ML-r2SCAN gives trigonal Sn2Mg2LaCa in P-3m1 a bulk-to-shear modulus ratio of 1.4.
ML-r2SCAN+rVV10 with HSE06 band edges gives the trigonal MgCl2(0001)/sulvanite-type Cu3VSe4(110) interface, fit 2 a conduction band offset of MgCl2 with respect to Cu3VSe4 of 0.9 eV.
ML-r2SCAN gives hexagonal Bi2TiHfF14 in P63cm an effective electron mass in the c direction of 18 m0.
ML-r2SCAN predicts that tetragonal Ni2CoTa in I4/mmm has an elastic stiffness C11 of 314 GPa.
ML-r2SCAN gives tetragonal Ga3ZnMn10Ti10 in P4/mmm a ħω of the lowest plasmon of 16 eV.
ML-r2SCAN+rVV10 gives cubic Rb3PSe3 in P213 a Debye temp. (from avg. phonon frequency) of 224 K.
ML-r2SCAN predicts that monoclinic La3Co8 in C2/m has a spin polarisation of the current of 46 %.
ML-r2SCAN gives IrNiBi in P4/nmm a maximum spin moment within an atomic sphere of 0.6 μ_B.
ML-r2SCAN+U+rVV10 gives orthorhombic Co2KRbCl8 in Pcca a specific heat at constant volume at 298 K of 0.53 J/g·K.
ML-r2SCAN gives orthorhombic PtOsZr in Imm2 an absorptive part of the interband relative permittivity at 0.5 eV of 51.
ML-r2SCAN+rVV10 shifted to the HSE06 gap gives trigonal Ca2O3H2 in P-3m1 a real part of the complex refractive index at 589 nm of 1.7.
ML-r2SCAN gives Co8BP6 in Fm-3m an elastic modulus of 286 GPa.